Estimated by a model fitted to DFT

ML-r²SCAN+rVV10 predicts that K (110) deposited on Ti5Si3 (0001) has an ideal work of separation of 0.9 J/m^2.

ML-r²SCAN+rVV10 predicts that K2PtCl6 (111) deposited on Ba2CaWO6 (101) has an ideal work of separation of 0.8 J/m^2.

ML-r²SCAN+rVV10 gives TiAl3 (001) deposited on CuGaSe2 (101) (remark: this method failed a lab check: work of separation) an ideal work of separation of 1.9 J/m^2.

ML-r²SCAN+rVV10 predicts that Nb3Si2 (100) deposited on LaZn (110) has an ideal work of separation of 2.9 J/m^2.

ML-r²SCAN+rVV10 gives K2PdCl4 (111) deposited on Sr2PdO3 (001) an ideal work of separation of 0.3 J/m^2.

ML-r²SCAN+rVV10 gives P63/mmc Ta2GaC(0001) on Pm-3m MgAu(110) an ideal work of separation of 3.4 J/m^2.

ML-r²SCAN+rVV10 gives Cmcm YSi(111) on P-62m Pt2Ge(10-10) an ideal work of separation of 3.2 J/m^2.

ML-r²SCAN+rVV10 gives Fm-3m Na2O(111) on C2/c NdNbO4(22-1) an ideal work of separation of 1 J/m^2.

ML-r²SCAN+rVV10 predicts that TaIr3 (111) deposited on BaPd (010) has an ideal work of separation of 2.1 J/m^2.

ML-r²SCAN+rVV10 predicts that P-6m2 MoC(11-20) on P-6m2 MoP(10-10) has an ideal work of separation of 3.1 J/m^2.

ML-r²SCAN+rVV10 predicts that Pd (100) deposited on SnF3 (100) (remark: this method failed a lab check: work of separation) has an ideal work of separation of 0.6 J/m^2.

ML-r²SCAN+rVV10 predicts that tetragonal PbTiO3 (210) deposited on Cu2O (110) has an ideal work of separation of 1.6 J/m^2.

ML-r²SCAN+rVV10 predicts that Immm Sr2PdO3(001) on P42/mnm TiO2(110) has an ideal work of separation of 0.7 J/m^2.

ML-r²SCAN+rVV10 predicts that SrHg (100) deposited on Cs (100) has an ideal work of separation of 0.7 J/m^2.

ML-r²SCAN+rVV10 predicts that a Sr (001)/rutile-structured SiO2 (110) stack (remark: this method failed a lab check: a work of adhesion's change between two substrates) has an ideal work of separation of 1.3 J/m^2.

ML-r²SCAN+rVV10 gives ErNiSb (110) deposited on Si (110) an ideal work of separation of 2.3 J/m^2.

ML-r²SCAN+rVV10 predicts that Cu (111) deposited on PdSb2 (111) has an ideal work of separation of 2.3 J/m^2.

ML-r²SCAN+rVV10 predicts that V (110) deposited on Pt2B (0001) has an ideal work of separation of 5.2 J/m^2.

ML-r²SCAN+rVV10 predicts that a Tl (0001)/NbN (110) stack (remark: this method has passed no lab check, and failed one on pairs that react) has an ideal work of separation of 1.7 J/m^2.

ML-r²SCAN+rVV10 gives Y3Ge5 (001) deposited on cubic SrZrO3 (100) (remark: this method failed a lab check: work of separation) an ideal work of separation of 1.2 J/m^2.

ML-r²SCAN+rVV10 gives R-3m NaHoS2(10-14) on P4/nmm BaHfN2(001) an ideal work of separation of 1.1 J/m^2.

ML-r²SCAN+rVV10 gives Pd3Sn (100) deposited on Ta2C (10-10) an ideal work of separation of 5 J/m^2.

ML-r²SCAN+rVV10 predicts that ZnIn2Se4 (100) deposited on ZnAl2O4 (100) has an ideal work of separation of 1.3 J/m^2.

ML-r²SCAN+rVV10 gives I4/mmm In(110) on P63/mmc Zr(10-10) an ideal work of separation of 2.5 J/m^2.

ML-r²SCAN+rVV10 predicts that Ba2ZnO3 (001) deposited on Sr3As4 (110) has an ideal work of separation of 1.2 J/m^2.

ML-r²SCAN+rVV10 predicts that hexagonal CdSe (0001)A deposited on MgB4 (100) has an ideal work of separation of 0.7 J/m^2.

ML-r²SCAN+rVV10 predicts that CoSn (20-21) deposited on LaMg3 (111) has an ideal work of separation of 2.5 J/m^2.

ML-r²SCAN+rVV10 predicts that Ru(0001) on IrO2(110) (rutile structure) (remark: this method has passed no lab check, and failed one on pairs that react) has an ideal work of separation of 3 J/m^2.

ML-r²SCAN+rVV10 predicts that a Sb (0001)/BaO-ended BaZrO3 (001) stack (remark: this method failed a lab check: a work of adhesion's change between two substrates) has an ideal work of separation of 0.3 J/m^2.

ML-r²SCAN+rVV10 gives Lu2WO6 (001) deposited on ferroelectric orthorhombic ZrO2 (100) an ideal work of separation of 2.5 J/m^2.

ML-r²SCAN+rVV10 gives LaSF (001) deposited on YNiBi (100) an ideal work of separation of 1.1 J/m^2.

ML-r²SCAN+rVV10 predicts that HfB12 (100) deposited on c-BN (110) (remark: this method failed a lab check: work of separation) has an ideal work of separation of 2.2 J/m^2.